Estimated by a model fitted to DFT

Cr<sub>3</sub>C<sub>2</sub>(100) grown on GaP(110) was studied in surrogate r2SCAN+rVV10 (remark: this method failed a lab check: work of separation), where its ideal work of separation (W<sub>sep</sub>) equals 2.77 J m⁻². TmMg(100) grown on Nb<sub>5</sub>Si<sub>3</sub>(110) was studied in surrogate r2SCAN+rVV10, where its ideal work of separation (W<sub>sep</sub>) equals 3.17 J m⁻². Within surrogate r2SCAN+rVV10, ZnF<sub>2</sub>(100) grown on Te<sub>3</sub>SeO<sub>8</sub>(001) is found to have an ideal work of separation (W<sub>sep</sub>) of 0.41 J m⁻². HfH<sub>2</sub>(101) grown on Ni<sub>2</sub>B(110) was studied in surrogate r2SCAN+rVV10, where its ideal work of separation (W<sub>sep</sub>) equals 3.46 J m⁻².